Estimates for ideal, clean interfaces

* cubic Fe$_{3}$Si (110)/orthorhombic PtF$_{4}$ (100): surrogate r²SCAN+rVV10 (remark: this method failed a lab check: work of separation) work of interfacial separation 3.34 J/m2
* hexagonal Ti$_{2}$AlN (0001)/monoclinic GdTaO$_{4}$ (010): surrogate r²SCAN+rVV10 (remark: this method failed a lab check: work of separation) work of interfacial separation 2.37 J/m2
* cubic YRh$_{2}$ (100)/tetragonal Si$_{3}$Ge (110) [diamond structure (100)]: surrogate r²SCAN+rVV10 (remark: this method failed a lab check: work of separation) work of interfacial separation 4.41 J/m2
* tetragonal PaAs$_{2}$ (001)/cubic MgAu (111): surrogate r²SCAN+rVV10 work of interfacial separation 1.41 J/m2
* cubic Cu (110)/orthorhombic LaYO$_{3}$ (001): surrogate r²SCAN+rVV10 (remark: this method failed a lab check: work of separation) work of interfacial separation 1.61 J/m2
* rhombohedral Ni$_{3}$Se$_{2}$ (01$\bar{1}$2)/cubic Nb (110): surrogate r²SCAN+rVV10 work of interfacial separation 2.98 J/m2
* cubic ScPt$_{3}$ (110)/monoclinic Bi$_{2}$In$_{4}$S$_{9}$ (100): surrogate r²SCAN+rVV10 (remark: this method failed a lab check: work of separation) work of interfacial separation 1.44 J/m2
* orthorhombic Ni$_{2}$Ge (001)/orthorhombic ZrO$_{2}$ (100): surrogate r²SCAN+rVV10 (remark: this method failed a lab check: work of separation) work of interfacial separation 1.52 J/m2
* rhombohedral MoB$_{2}$ (01$\bar{1}$2)/trigonal MgCl$_{2}$ (0001): surrogate r²SCAN+rVV10 (remark: this method failed a lab check: work of separation) work of interfacial separation 0.55 J/m2
* orthorhombic W$_{2}$C (010)/trigonal Ti$_{2}$O (01$\bar{1}$1): surrogate r²SCAN+rVV10 work of interfacial separation 4.31 J/m2
* Cmc21 SrBi2Ta2O9(100) on F-43m CuCl(110): surrogate r²SCAN+rVV10 work of interfacial separation 0.52 J/m2
* Fm-3m KCl(110) on R-3m RbSmO2(10-14): surrogate r²SCAN+rVV10 work of interfacial separation 0.38 J/m2